* cubic CoS2(100) on top of hexagonal LiNbO2(0001): ML-r2SCAN+rVV10 with HSE06 band edges (remark: this method failed a lab check) Schottky barrier height for electrons 2.4 eV
* hexagonal MnSb(10-10) on top of orthorhombic Sb2S3(100): ML-r2SCAN+rVV10 with HSE06 band edges (remark: this method failed a lab check) Schottky barrier height for electrons 0.4 eV
* cubic SrTl(111) on top of cubic BaF2(111): ML-r2SCAN+rVV10 with HSE06 band edges (remark: this method failed a lab check) Schottky barrier height for electrons 1.7 eV
* cubic ScRh3(100) on top of hexagonal CuScO2(11-20), coincidence cell 2: ML-r2SCAN+rVV10 with HSE06 band edges (remark: this method failed a lab check) Schottky barrier height for electrons 1.8 eV
* cubic MgAu(110) on top of tetragonal HfSiO4(110): ML-r2SCAN+rVV10 with HSE06 band edges (remark: this method failed a lab check) Schottky barrier height for electrons 2.1 eV
* hexagonal Ti2AlN(0001) on top of orthorhombic YAlO3(001): ML-r2SCAN+rVV10 with HSE06 band edges (remark: this method failed a lab check) Schottky barrier height for electrons 2.6 eV
* Im-3m Na(110) on P42/mnm SnO2(100): ML-r2SCAN+rVV10 with HSE06 band edges (remark: this method failed a lab check) Schottky barrier height for electrons -0.6 eV
* tetragonal Nb3B2(110) on top of hexagonal ZnS(0001)A: ML-r2SCAN+rVV10 with HSE06 band edges (remark: this method failed a lab check) Schottky barrier height for electrons 1.4 eV
* cubic Cu(100) on top of rhombohedral Sr2NBr(10-11): ML-r2SCAN+rVV10 with HSE06 band edges (remark: this method failed a lab check) Schottky barrier height for electrons 1.6 eV
* cubic VN(100) on top of hexagonal BaAgSb(10-10), coincidence cell 2: ML-r2SCAN+rVV10 with HSE06 band edges (remark: this method failed a lab check) Schottky barrier height for electrons 0.4 eV
* cubic V3Sn(100) on top of tetragonal MgTa2O6(101): ML-r2SCAN+rVV10 with HSE06 band edges (remark: this method failed a lab check) Schottky barrier height for electrons 0.5 eV
* orthorhombic CuSe2(010) on top of cubic ZnS(110): ML-r2SCAN+rVV10 with HSE06 band edges (remark: this method failed a lab check) Schottky barrier height for electrons 2.2 eV